## Ti3S4 (space group P63/m, hexagonal), (30-31) facet
an ML model of the study of adsorption in HSE06+D4 (starting from r2SCAN's structures) results
adsorption energy of H by HSE06+D4: -0.32 eV

## Pd5Si2 (space group C2/c, monoclinic), (111) facet
ML-RPBE results
adsorption energy of O by RPBE: 0.31 eV

## Sr5Ir2 (space group C2/c), (100) surface
ML-RPBE results
adsorption energy of H by RPBE: -0.59 eV

## NiCo2 (space group Immm, orthorhombic), (110) facet
ML-RPBE results
adsorption energy of OH by RPBE: -0.04 eV

## CaIrGe (space group Pnma, orthorhombic), (101) facet
an ML model of the study of adsorption in HSE06 (starting from r2SCAN's structures) results
adsorption energy of H by HSE06: -0.90 eV

## BaRuPF (space group P4/nmm, tetragonal), (102) facet
an ML model of the study of adsorption in HSE06+D4 (starting from r2SCAN's structures) results
adsorption energy of OH by HSE06+D4: -0.98 eV

## FeCr2O4 (space group Cmcm, orthorhombic), (101) facet
an ML model of the study of adsorption in HSE06+D4 (starting from r2SCAN's structures) results
adsorption energy of CO by HSE06+D4: -1.29 eV

## CsRbPb2Sb2 (space group P3m1), (01-12) surface
ML-RPBE results
adsorption energy of CO by RPBE: -0.14 eV